# Estimates from a network trained on simulations

Calculations on the Cu_{Mg} defect in LaMgAsO (space group P4/nmm) with ML-r2SCAN with HSE06 band edges (remark: further charges may be stable) yield a (0/−) defect level above the top of the valence band of 0.28 eV.
Calculations on Li2Pt12P7 (space group P-6) with ML-r2SCAN+rVV10 yield a formation energy of -0.52 eV atom⁻¹.
With ML-r2SCAN+rVV10, we obtain for tetragonal SrHBr(001) on top of body-centered cubic Li(111), fit 2 (remark: this method failed a lab check) an interfacial work of separation of 0.36 J/m².
With ML-DFT (r2SCAN), we obtain for amorphous Si0.76Ti0.21Al0.03O1.371N0.409 (remark: a learned potential made the glass) a formation energy E_f of -2.44 eV atom⁻¹.
Calculations on Mg2HgCdS4 (space group I-42m) with ML-DFT (r2SCAN) yield an effective hole mass of 1.19 m0.
With ML-r2SCAN with HSE06 band edges, we obtain for the La_{Ca} defect in Ca3WO6 (space group R-3) (remark: further charges may be stable) a (+/0) defect level above the top of the valence band of 3.87 eV.
With ML-DFT (r2SCAN), we obtain for VRe2Si (space group Cmcm) a shear modulus μ of 144 GPa.
With ML-r2SCAN+rVV10, we obtain for amorphous B48Si45Ti7 oxynitride with 45% N (remark: a learned potential made the glass) a ΔEf of -1.90 eV atom⁻¹.
With ML-DFT (r2SCAN), we obtain for RbScSeTe (space group R3m) an effective hole mass of 0.51 m0.
With ML-r2SCAN, quasi-harmonic to first order, we obtain for Ru3PdIn4 (space group Im-3m) an average linear CTE at 300 K (r2SCAN) of 10.3 ppm/°C.
With ML-r2SCAN+rVV10, we obtain for amorphous (TiO2)0.677(ZrO2)0.297(Ta2O5)0.026 (remark: a learned potential made the glass) an E-modulus of 127 GPa.
With ML-DFT (r2SCAN), we obtain for Si5Sb(1 1 0) (space group C2/m) a surface formation energy of 0.92 J/m².
Calculations on V3RuAl5B3 (space group Cmcm) with ML-DFT (r2SCAN) yield a shear modulus μ of 137 GPa.
Calculations on Ga/Mg site exchange in Mo5GaMg2 (space group I4/mcm) (charge: 0) with ML-DFT (r2SCAN) yield a formation energy of a pair of neighbouring anti-site defects of 0.48 eV.
Calculations on monolayer MoSSe (Se side down) on Fe(110) with ML-r2SCAN+rVV10 yield an unrelaxed work of separation W_sep of 1.38 J/m².
Calculations on C20H20CuF6N4P (space group I-4) with ML-r2SCAN+rVV10 yield a shear modulus μ of 5.1 GPa.
With an ML model of the study of adsorption in HSE06 (starting from r2SCAN's structures), we obtain for the (101) surface of Co7Si14NiRh2 (space group Pm) a hybrid-DFT (HSE06) adsorption energy for *H of -0.69 eV.
With ML-r2SCAN+rVV10, we obtain for the interface between Al(001) and ZrSi2(111) (remark: this method failed a lab check) an interfacial work of separation of 1.93 J/m².
With ML-r2SCAN and r2SCAN+rVV10, we obtain for LiAgAl2S4 (space group I-4) an ε(0) of 6.9.
With ML-r2SCAN+rVV10, we obtain for Ir(111) on NaF(001) (rock salt structure) (remark: this method failed a lab check) an interfacial work of separation of 0.44 J/m².
With ML-DFT (r2SCAN), we obtain for YIr2Co(0 1 0) (space group P-1) an electron work function of 3.81 eV.
Calculations on monoclinic Ag2SiS3(001) on top of cubic Sc2O3(100) with ML-r2SCAN+rVV10 (remark: this method failed a lab check) yield an interfacial work of separation of 1.09 J/m².
With ML-r2SCAN+rVV10, we obtain for BiIn2GaS6(1 0 -1) (space group P21/m) (from the bulk band edges) an ionization potential (IP) of 6.41 eV.
With ML-r2SCAN+rVV10, we obtain for Au as a dilute alloying solute in Bi (space group R-3m) a dissolution energy from the elemental solute of 0.82 eV.